Estimated by a model fitted to DFT

Formula	Theory	Separation work [J/m2]
TiH$_2$(101)/Ba$_3$SnO(100) stack	ML-estimated r2SCAN+rVV10	1.15
Ti$_5$Al$_2$C$_3$(0001)/LiTl(100) stack	ML-estimated r2SCAN+rVV10	2.57